Rough figures, taken from calculations and perturbed at random

Crystal  Space group  System  Functional  Remark  Result
bixbyite Sc₂O₃  -  interstitial Ag diffusion, +1 charge state  approximate r²SCAN  -  3D migration barrier 1.25 eV
SiGe  F-43m  Pt migration by the interstitial mechanism, ordered zinc-blende, charge 0  approximate HSE06  -  3D migration barrier 0.55 eV
La2O3  P-3m1  Fe migration by the interstitial mechanism, hexagonal, charge +3, unpaired electrons: 5  approximate r²SCAN  The lowest form's or the saddle's largest moves, in the smaller cell and then in HSE06, add up to over 0.8 Å, so HSE06's value is less sure  migration energy barrier Em parallel to the (0 0 1) plane 1.36 eV
zircon-type ZrSiO₄  -  interstitial Cl diffusion, +1 charge state  approximate r²SCAN  -  energy barrier for migration along [0 0 1] 0.42 eV
monoclinic HfO₂  -  interstitial Ar diffusion, neutral  approximate r²SCAN  -  migration energy barrier Em parallel to the (1 0 0) plane 2.53 eV
4H-SiC  -  interstitial F diffusion, -1 charge state  approximate r²SCAN  -  migration energy barrier Em parallel to the (0 0 1) plane 2.72 eV
diamond-cubic C  -  interstitial Al diffusion, +1 charge state  approximate r²SCAN  -  3D migration barrier 1.27 eV
zinc-blende BN  -  interstitial Ag diffusion, +1 charge state  approximate r²SCAN  -  3D migration barrier 2 eV
wurtzite ZnO  -  interstitial Cu diffusion, +1 charge state  approximate r²SCAN  -  migration energy barrier Em parallel to the (0 0 1) plane 0.37 eV
fcc Al  -  migration of the Zn_Al–V_Al pair  approximate r²SCAN  -  3D migration barrier 0.86 eV
rock-salt MgO  -  interstitial Hf diffusion, +2 charge state, unpaired electrons: 2  approximate HSE06  If the spin changes on the way, to 0 unpaired electrons, the barrier in r2SCAN could be as low as 0.82 eV; If the spin changes on the way, to 0 unpaired electrons, the barrier in HSE06 could be as low as 0.78 eV  3D migration barrier 2.15 eV
GeO2  P42/mnm  Cl migration by the interstitial mechanism, rutile, charge +1  approximate HSE06  -  energy barrier for migration along [0 0 1] 0.62 eV